rhombohedral Mg3WO6 (space group R3, no. 146) by ML-r2SCAN => average electron effective mass 3.0 m_e
monoclinic dibarium titanate, calcium at the oxygen position by ML-HSE06 (remark: further charges may be stable) => ε(0/-) − Ev 4.79 eV